Rough figures, taken from calculations and perturbed at random

β-Ga2O3 [C2/m], F occupying one O site adjacent to Hf on the Ga sublattice by approximate HSE06 => binding energy (positive if they attract) (Fermi level at mid-gap) -0.59 eV
monoclinic HfO2 [P21/c], Ti at a Hf site next to a F atom at an interstitial site by approximate HSE06 (remark: Ti_Hf–F_i can rearrange into a lower defect) => transition level above valence band (-2/-3) 5.3 eV
InP [F-43m], +2 state of interstitial Be atoms, zinc-blende by approximate r2SCAN => activation energy for migration (in all three dimensions) 0.88 eV
4H-SiC, 1NN complex of one C atom in place of a host Si atom with the Si-on-C substitution by approximate HSE06 => Fermi-level-dependent binding energy at the valence band's top 2.27 eV
wurtzite AlN [P63mc], Ga_Al substitutional defect and Ca substituting for Al side by side by approximate HSE06 => binding energy (Fermi level at the valence band's top) -0.02 eV
C [Fd-3m], vacant C site immediately neighbouring O occupying one C site by approximate HSE06 => binding energy (positive if they attract) (O_C(-1) + v_C(-1) → O_C–v_C(-2)) 3.79 eV
hexagonal La2O3, N on O's site next to Sr on La's site by approximate HSE06 (remark: the host may rearrange around N_O–Sr_La(+4); N_O–Sr_La(+4) may not be converged; the host may rearrange around N_O(+5); N_O(+5) may not be converged) => binding energy (positive if they attract) (N_O(+5) + Sr_La(-1) → N_O–Sr_La(+4)) 1.55 eV
wurtzite GaN, In_Ga-Mn_Ga complex by approximate HSE06 => energy of the +2/+1 transition below the conduction band bottom 2.52 eV
silicon, complex of tin at a silicon site and an iron interstitial by approximate HSE06 => complex binding energy for total charge 0 -0.45 eV
β-Si3N4 [P63/m], C on Si's site next to interstitial H by approximate HSE06 => transition level above valence band (+1/-1) 3 eV
In0.5Ga0.5As, with In and Ga in alternate (001) planes (the real alloy is mostly random), V_As-V_Ga complex by approximate HSE06 (remark: at or just beyond a band edge in HSE06) => depth of the +1/0 level below the CBM 1.32 eV
α-quartz SiO2, first-neighbour pair formed by Hf occupying one Si site and the V_Si defect by approximate HSE06 (remark: Hf_Si–v_Si can rearrange into a lower defect) => neutral complex dissociation energy 2.36 eV
fcc Al, Cr_Al-V_Al pair by approximate r2SCAN (remark: The lowest form has the vacancy as far from the guest as the definition allows, so they may repel, and be kept together only by the definition) => long-range migration barrier (in all three dimensions) 1.49 eV
bulk hexagonal BN, B_N substitutional defect in the first coordination shell of the B-on-N substitution by approximate HSE06 => 0/-1 charge-state transition energy above the VBM 3.58 eV
InGaZnO4 [P2/m], nearest-neighbour configuration of the Hf_In substitutional defect and substitutional W on the In site, an ordered alloy by approximate HSE06 (remark: Hf_In–W_In(+4) may not be converged; W_In(+3) may not be converged) => association energy for Hf_In(+1) + W_In(+3) → Hf_In–W_In(+4) -0.54 eV
rock-salt MgO, B on Mg's site next to Na on Mg's site by approximate HSE06 => energy lowering upon pairing, B_Mg(0) + Na_Mg(-1) → B_Mg–Na_Mg(-1) 0.27 eV